Machine-learning estimates, not calculations

* orthorhombic Zr3AlN(010) grown on tetragonal SrAu2O4(110): ML-predicted r2SCAN+rVV10 (remark: this method failed a lab check: work of separation) interface separation energy 6.45 J m⁻²
* rhombohedral RbDyS2(10-11) grown on monoclinic Ba3P14(010): ML-predicted r2SCAN+rVV10 interface separation energy 0.55 J m⁻²
* rock-salt NdS(100) grown on CrB-type NiB(010): ML-predicted r2SCAN+rVV10 interface separation energy 1.96 J m⁻²
* cubic TaIr3(111) grown on monoclinic Nb6C5(11-1): ML-predicted r2SCAN+rVV10 interface separation energy 3.89 J m⁻²
* A15 Cr3Si(100) grown on cubic CoSi2(110): ML-predicted r2SCAN+rVV10 interface separation energy 3.91 J m⁻²
* cubic HfN(100) grown on tetragonal Cu2HgSiTe4(001): ML-predicted r2SCAN+rVV10 (remark: this method failed a lab check: work of separation) interface separation energy 1.4 J m⁻²
* tetragonal AlInAs2(001) [zincblende (100)] grown on trigonal CaMg2As2(10-11): ML-predicted r2SCAN+rVV10 interface separation energy 0.8 J m⁻²
* orthorhombic ZrTe5(010) grown on rhombohedral PtTe(0001): ML-predicted r2SCAN+rVV10 interface separation energy 0.3 J m⁻²
* trigonal SnSe2(0001) grown on tetragonal ZnCN2(110): ML-predicted r2SCAN+rVV10 interface separation energy 0.28 J m⁻²
* R-3c Ga2O3(0001) on Fm-3m Li2O(111): ML-predicted r2SCAN+rVV10 interface separation energy 1.64 J m⁻²
* hexagonal Zr(0001) grown on rock-salt KH(100): ML-predicted r2SCAN+rVV10 (remark: this method failed a lab check: work of separation) interface separation energy 0.82 J m⁻²
* tetragonal TiAl(101) grown on monoclinic NbAs2(10-1): ML-predicted r2SCAN+rVV10 interface separation energy 2.39 J m⁻²